Every entry in this file is a machine-learned estimate of what the listed functional would return, not a calculated or measured result. Some random noise has been added.

In the case of the product of the Pt_i defect falling into the V_F defect in fluorite CaF2, the neutral-state binding energy from ML-HSE06 is about 2.6 eV.
This section concerns the In4V cluster in silicon with interstitial Ni attached, whose trap binding energy (last interstitial only, all species neutral, positive if trapped) in ML-HSE06 is about 1.2 eV.
The ML-r2SCAN prediction for the segregation energy of a single Nb interstitial at the buried interface of Cr3Ga (relaxed from COD 1524415)-covered Si(001) (remark: an idealized interface) is -2.73 eV.
With the ML-r2SCAN functional, the interface segregation energy for the Li interstitial at an interface site in the Ti/Si(001) stack (remark: an idealized interface) works out to -0.78 eV.
For one F atom in place of a host O atom as a nearest neighbour of an extra Cr atom between lattice sites in tetragonal SrTiO3, the ML-HSE06 pair dissociation energy (energy needed to split the neutral pair into isolated neutral defects) is about -0.27 eV.
ML-r2SCAN | the In(101)/rock salt-type LiF(001) boundary decorated with Cl at an areal density of 1.8 nm^-2 (remark: not checked against measurements) | relaxed separation work | about 0.1 J/m2
For reference, the ML-r2SCAN energy of segregation (dopant at the optimal interface site minus dopant in the semiconductor) for a single O interstitial at the plane of contact between PtGe and Si(111) (remark: an idealized interface) is -0.58 eV.
ML-r2SCAN puts the interfacial work of separation for a film of Pt(001) on RuO2(101) (rutile structure) with F at a coverage of 3/4 ML at the interface (remark: not checked against measurements) at 1.61 J/m².
For the CoAl(110)/LiAlO2(100) (γ-LiAlO2 structure) junction incorporating B at an areal density of 10.4 nm^-2 (remark: this method failed a lab check: a work of adhesion's change between two substrates), ML-r2SCAN+rVV10 gives the interfacial work of separation (both surfaces relaxed, impurity retained by the one that binds it more strongly) as 0.7 J/m2.
Modelling an overlayer of Al(001) on C49-type HfSi2(111) with 9.2 atoms/nm² of S at the buried interface (remark: not checked against measurements) with ML-r2SCAN, one finds that the relaxed adhesion energy (work per area to split the interface, minimized over which surface keeps the impurity) is 0.93 J/m2.
The ML-HSE06 functional places the pair binding energy (energy of the isolated neutral defects minus that of the neutral pair) for a single Pd interstitial and Sn substituting for Hf side by side in polar orthorhombic HfO2 at 1.10 eV.
